* a-Hf₂₆.₆Ba₁₅O₃₉.₂N₁₉.₃: ML-r²SCAN (remark: a learned potential made the glass) static dielectric constant ε0 17.4
* Ti3Zn2CrGa4Pt6 (P4/mmm), (111) surface: ML-r²SCAN WF 4.39 eV
* Rb₄GeSiS₆ (Cm), (021) surface plane: ML-r2SCAN+rVV10 surface energy γ 0.30 J m⁻²
* Pd₄Ir₃ (Immm), (110) surface plane: ML-r²SCAN WF 5.31 eV
* Ac₅NSe₄ (P-1), (103) surface plane: ML-r²SCAN surface energy γ 0.52 J m⁻²
* TlLuS2 (R-3m), Hf on Lu's site, in the growth that favours it most: ML-r2SCAN+rVV10 with HSE06 band edges (remark: further charges may be stable) formation energy with the Fermi level at midgap 0.36 eV
* amorphous Si29N28Na25C18 at 2.865 g/cm³: ML-r²SCAN (remark: a learned potential made the glass) static dielectric constant ε0 9.9
* amorphous Zn45Si25W22Ca8 oxide: ML-r²SCAN (remark: a learned potential made the glass) static dielectric constant ε0 9.6
* TaNbB₃ (P-6c2), (11-22) surface plane: an ML model of the study of adsorption in HSE06+D4 (starting from r2SCAN's structures) ΔE_H* (HSE06+D4) -0.74 eV
* Y2Cu2Se (R-3m): ML-r²SCAN estimated bandgap energy 0.00 eV
* IrSc₃O₇ (C222₁), neutral V_Sc defect, Sc-rich conditions: ML-r²SCAN formation enthalpy 10.40 eV
* P-3m1 SrMg₂Sb₂(0001) on Pnma CuSbS₂(001): ML-r2SCAN+rVV10 (remark: this method failed a lab check) W_sep 0.64 J m⁻²
* RuTi₂O (P6₃/mmc): ML-r²SCAN estimated bandgap energy 0.00 eV
* Ba2Sc5Sn6PdRu3 (P1): ML-r²SCAN estimated bandgap energy 0.00 eV
* LiNi₁₆Ge₇O₃₂ (P1): ML-r2SCAN+U modulus of elasticity in shear 75 GPa
* C₁₆H₁₃ClN₂O₃ (Cc): ML-r2SCAN+rVV10 estimated bandgap energy 2.66 eV
* AgFrF₃ (R32): ML-HSE estimated bandgap energy 1.23 eV
* RhNiGe₂ (Pmn2₁), (010) surface plane: ML-r²SCAN WF 4.62 eV
* In₀.₅Al₀.₅As–In₀.₆₈₇₅Ga₀.₃₁₂₅As₀.₅Sb₀.₅ heterointerface, strained to GaSb (001): ML-HSE06+SOC (remark: this method failed a lab check) CBM of the second layer relative to the first layer -0.29 eV
* Cd₂P₂O₇ (cadmium diphosphate) (C2/m), (20-1) surface plane: ML-r²SCAN surface energy γ 0.71 J m⁻²
* SnAgAl (P6₃mc), (10-10) surface plane: ML-r²SCAN Cl adsorption energy (r2SCAN) -1.50 eV
* AgCu₇ (R-3m): ML-r²SCAN B0 151 GPa
* HfCuAgSe₃ (Cmcm), (010) surface plane, from the bulk band edges: ML-HSE ionization potential 4.84 eV
* TlMnVBr6 (C2): ML-HSE estimated bandgap energy 1.81 eV